The ML-estimated high-frequency permittivity of Mn$_{2}$Ir$_{3}$O$_{8}$ equals 6.9.
The ML-estimated thermal conductivity of NaY$_{0.48}$Lu$_{0.52}$F$_{4}$ (room temperature) is 1.64 W/m·K.
Lab notebook, p. 12: Li$_{4}$H$_{3}$IO$_{3}$, ML-estimated bandgap = 4.8 eV
Correction: the ML-estimated melting point of Sc5CoAs4 is 2200 kelvin.
ML-estimated bulk modulus B of Tm6W3S16 at 300 K: 65 gigapascals
The ML-estimated a-axis lattice constant of Na$_{3}$Cs$_{3}$In$_{2}$F$_{12}$ (space group Ia$\bar{3}$d) is generally given as 12.5 Å.
The room-temperature ML-estimated band gap of Al$_{1.98}$Ge$_{0.02}$HgS$_{4}$ comes to 3.3 eV.
> what's the room-temperature ML-estimated highest zone-centre phonon frequency of K$_{4}$MoO$_{5}$?
750 cm⁻¹
// R-3m LiYS2: ML-estimated thermal conductivity is 3.06 W/(m K)
The ML-estimated mean atomic volume associated with Li$_{2}$MgSnS$_{4}$ is 21.8 Å³.
By comparison, the ML-estimated volume per atom of Ca$_{2}$Eu$_{2}$O$_{6}$F is 14.48 Å³/atom.
Key facts about YGe2H11
• ML-estimated static permittivity: 5.8